A fitted model's guesses for real and hypothetical materials (not simulated directly)

ML-DFT (r2SCAN) run on SrBa2SeO6 [Fm-3m] finished: bulk modulus (K) = 118 GPa
ML-DFT (r2SCAN) run on Zn4U6O19 [I23] finished: bulk modulus (K) = 131 GPa
ML-DFT (r2SCAN) run on Se3TiC4 [Cmmm] finished: bulk modulus (K) = 35 GPa
ML-DFT (r2SCAN) run on ZnMgSr6 [P3m1] finished: bulk modulus (K) = 14 GPa
ML-DFT (r2SCAN) run on Sn4Rh [P4/nbm] finished: bulk modulus (K) = 78 GPa
ML-DFT (r2SCAN) run on HfSiSe [P4/nmm] finished: bulk modulus (K) = 64 GPa
ML-DFT (r2SCAN) run on W4NbTa4 [I4/mmm] finished: bulk modulus (K) = 246 GPa
ML-r2SCAN+rVV10 run on HfCuGe [Pmma] finished: bulk modulus (K) = 150 GPa
ML-DFT (r2SCAN) run on HoNiSi3 [I4mm] finished: bulk modulus (K) = 127 GPa
ML-DFT (r2SCAN) run on AlCr5W4 [P4/mmm] finished: bulk modulus (K) = 236 GPa
ML-DFT (r2SCAN) run on Pt6Sr12La [Im-3] finished: bulk modulus (K) = 26 GPa
ML-r2SCAN+U run on NbTiSr2O6 [C2/m] finished: bulk modulus (K) = 182 GPa
ML-DFT (r2SCAN) run on Zr15Y8Ca [Pmmn] finished: bulk modulus (K) = 61 GPa
ML-DFT (r2SCAN) run on Zn6Pt3Sr2 [P-62m] finished: bulk modulus (K) = 77 GPa
ML-r2SCAN+rVV10 run on SrHfS2 [P63/mmc] finished: bulk modulus (K) = 95 GPa
ML-DFT (r2SCAN) run on TaTc2O6 [Pnnm] finished: bulk modulus (K) = 220 GPa